Estimates, from a fitted model

ML-estimated band gap [eV]
monoclinic MnK₂P₂S₆ (P2₁/c): 2.76
CdGeI₆: 2.06
B0.4Ga0.6N: 4.36
Tl₂.₉₄Ca₀.₀₆GaO₆: 2.37
tetragonal Zn₁.₀₆Cu₂.₀₇Si₀.₁Ge₀.₈₆Se₂S₂ (I4̄): 1.87
NaScTe₂O₆: 4.21
HfSe₁.₈S₀.₂: 1.16
La₂SrO₄: 5.01
As₀.₈Gd₀.₂I₃: 2.13
YCuOI₀.₈Br₀.₂: 2.89
VSbO₃F₄: 3.06
NdYS3: 2.30
Mo0.9W0.1Se2: 1.50
KCl₀.₂₂Br₀.₇₈: 7.23
Ce8Bi2O15: 2.30
orthorhombic ZrLiAgS₃ (Cmcm): 1.86
Ba₂.₉₆Zn₀.₀₄In₂P₄O₁₆: 3.95
In₀.₃Ga₀.₈₇As₀.₁₃P₀.₇: 1.43
Na2Hg3Si0.5Ge1.5S8: 2.73
Sr₀.₆Ba₀.₄LiF₃: 10.42
Pr₁.₉₉Eu₀.₀₁SO₂: 4.23
Na₂CdGe₁.₉₅Si₀.₀₅Se₆: 2.34
SnCoAg₂S₄: 1.52
Sb2Pt3S8 (P-3m1): 1.30
Al₀.₅In₀.₅N: 2.86
AgCsN₂: 2.55
orthorhombic SbP₀.₀₁Ga₀.₉₉O₄ (Pnna): 3.93
P0.75Nb0.25O2F: 4.38
Cd₀.₀₁Mg₀.₉₉S: 5.34
La2Nd2FeS7: 1.01
Al₁₀NbB₂BrO₂₀: 4.96
NaInSe0.22S1.78: 2.83